Lu3O4F in C2 by ML-DFT-r2SCAN → electronic permittivity by r2SCAN 3.6
SnRu7O16 in Cmmm by ML-DFT-PBEsol → phonon-limited resistivity at 300 K 34 μΩ cm
La2TiO5 in Pnma, Ir on Ti's site by ML-DFT-HSE06 (remark: further charges may be stable) → transition level above valence band (0/-1) 3.0 eV
Sc2Ti14In7FeAu48 in P-42m by ML-DFT-r2SCAN → estimated band gap 0.0 eV